| compound | functional | remark | hole barrier from the first layer into the second [eV] |
|---|---|---|---|
| β-Al0.25In0.25Ga1.5O3/β-Al0.5Ga1.5O3 heterostructure, pseudomorphic on β-Al1.5Ga0.5O3(−201) | an ML model of a dielectric-dependent hybrid + SOC | this method failed a lab check | 0.22 |
| β-Al1.25In0.25Ga0.5O3/β-Al0.25In0.5Ga1.25O3 on β-Al1.25In0.25Ga0.5O3(010) | an ML model of a dielectric-dependent hybrid + SOC | this method failed a lab check | -0.32 |